* Sr2CuZn2P3 in No. 194: ML-r2SCAN shifted to the HSE06 gap ordinary refractive index at 589 nm 3.59
* KNaSn2As2 in No. 156: ML-r2SCAN+rVV10 shifted to the HSE06 gap ordinary refractive index at 589 nm 4.31
* TlSn2Br5 in No. 140: ML-r2SCAN+rVV10 shifted to the HSE06 gap ordinary refractive index at 589 nm 2.61
* RbLiZnPo2 in No. 119: ML-r2SCAN+rVV10 shifted to the HSE06 gap ordinary refractive index at 589 nm 3.04
* FrRb3CaV3Cl15 in No. 129: ML-r2SCAN+U+rVV10 shifted to the HSE06 gap ordinary refractive index at 589 nm 1.81
* TlLiSeBr6 in No. 149: ML-r2SCAN+rVV10 shifted to the HSE06 gap ordinary refractive index at 589 nm 2.90
* Tl2SrMo2O8 in No. 166: ML-r2SCAN shifted to the HSE06 gap ordinary refractive index at 589 nm 2.12
* K2SnSe6O21 in No. 147: ML-r2SCAN shifted to the HSE06 gap ordinary refractive index at 589 nm 1.71
* ScAl(BO3)2 in R-3: ML-r2SCAN+rVV10 shifted to the HSE06 gap ordinary refractive index at 589 nm 1.82
* FrAs4Se6I in No. 191: ML-r2SCAN+rVV10 shifted to the HSE06 gap ordinary refractive index at 589 nm 4.15
* Tl2NiF4 in No. 139: ML-r2SCAN+U shifted to the HSE06 gap ordinary refractive index at 589 nm 1.94
* SbSeCl9 in No. 166: ML-r2SCAN+rVV10 shifted to the HSE06 gap ordinary refractive index at 589 nm 2.14